AuOF (R$\bar{3}$, rhombohedral), $\mathrm{S_{F}}$ center
functional: ML-r²SCAN with HSE06 band edges
remark: further charges may be stable
(0/-1) CTL above the VBM: 2.94 eV

BaHfSi3O9 (P-6c2), substitutional Al on the Si site
functional: ML-DFT-HSE06
remark: further charges may be stable
(0/-1) CTL above the VBM: 1.02 eV

C$_{6}$H$_{4}$CuN$_{5}$ (P$\bar{1}$, triclinic), $\mathrm{N_{i}}$ center
functional: ML-r²SCAN with HSE06 band edges
remark: further charges may be stable
(0/-1) CTL above the VBM: 1.73 eV

GaIn$_{2}$F$_{5}$ (C2/c, monoclinic), $\mathrm{Ag_{Ga}}$ center
functional: ML-r²SCAN+rVV10 with HSE06 band edges
remark: further charges may be stable
(0/-1) CTL above the VBM: 0.97 eV